ML estimates for possibly hypothetical materials (not simulated directly):

[an ML model of the study of a defect (r2SCAN, against HSE06's band edges)] Cs3SrCeF11 [P42mc], La on Cs's site (remark: further charges may be stable): mid-gap defect formation energy in the most favourable chemical-potential limit = -0.60 eV
[an ML model of the study of a defect (r2SCAN+rVV10, against HSE06's band edges, with one trapped carrier's self-interaction removed)] orthorhombic SnO [Pmn21, No. 31], Te_Sn (remark: further charges may be stable): mid-gap defect formation energy in the most favourable chemical-potential limit = 2.01 eV
[an ML model of the study of a defect (r2SCAN, against HSE06's band edges)] monoclinic ZrO2 [P21/c, No. 14], Ti_Zr (remark: further charges may be stable): mid-gap defect formation energy in the most favourable chemical-potential limit = 0.63 eV
[ML-r2SCAN with HSE06 band edges] orthorhombic LiTaO3 [Cmcm, No. 63], Tc_Ta, in the growth limit that most favours this defect (remark: further charges may be stable): defect formation energy at mid-gap = 0.54 eV
[an ML model of the study of a defect (r2SCAN+rVV10, against HSE06's band edges, with one trapped carrier's self-interaction removed)] LiMgTa2HO4 [P-6c2], Zr on Mg's site (remark: further charges may be stable): mid-gap defect formation energy in the most favourable chemical-potential limit = 2.26 eV
[ML-r2SCAN with HSE06 band edges] cubic Zn2Ti3O8 [P4332, No. 212], Si_Ti, in the growth limit that most favours this defect (remark: further charges may be stable): defect formation energy at mid-gap = 0.59 eV
[an ML model of the study of a defect (r2SCAN, against HSE06's band edges)] cubic In3Ga5O12 [Ia-3d, No. 230], Cl_i (remark: further charges may be stable): mid-gap defect formation energy in the most favourable chemical-potential limit = 5.19 eV
[ML-r2SCAN with HSE06 band edges] cubic TaRuSb [F-43m, No. 216], O_Sb, in the growth limit that most favours this defect (remark: further charges may be stable): defect formation energy at mid-gap = 6.23 eV
[an ML model of the study of a defect (r2SCAN+rVV10, against HSE06's band edges)] tetragonal Bi2OS2 [P4/nmm, No. 129], Ne_i (remark: further charges may be stable): mid-gap defect formation energy in the most favourable chemical-potential limit = 1.23 eV
[ML-r2SCAN with HSE06 band edges] triclinic Hf7ZrO16 [P1, No. 1], H_i, in the growth limit that most favours this defect (remark: further charges may be stable): defect formation energy at mid-gap = 1.15 eV
[ML-r2SCAN with HSE06 band edges] triclinic BeNiAs2O7 [P-1, No. 2], Y_O, in the growth limit that most favours this defect (remark: further charges may be stable): defect formation energy at mid-gap = 5.29 eV
[ML-r2SCAN with HSE06 band edges] orthorhombic BaZn2Si2O7 [Cmcm, No. 63], Ba_Si, in the growth limit that most favours this defect (remark: further charges may be stable): defect formation energy at mid-gap = 4.98 eV
[an ML model of the study of a defect (r2SCAN+rVV10, against HSE06's band edges)] monoclinic LiAl2In3Ag7B3Te16 [P21, No. 4], Na_i (remark: further charges may be stable): mid-gap defect formation energy in the most favourable chemical-potential limit = 1.20 eV
[ML-r2SCAN with HSE06 band edges] tetragonal HgAl2SiSb4 [I-4, No. 82], H_i, in the growth limit that most favours this defect (remark: further charges may be stable): defect formation energy at mid-gap = 1.61 eV
[ML-r2SCAN with HSE06 band edges] orthorhombic Ba3Mg3AsWN5 [Imm2, No. 44], Co_Mg, in the growth limit that most favours this defect (remark: further charges may be stable): defect formation energy at mid-gap = 1.25 eV
[ML-r2SCAN with HSE06 band edges] ZnSnO3 [Cmcm], Zn on Sn's site, in the growth that favours it most (remark: further charges may be stable): defect formation energy at mid-gap = 2.53 eV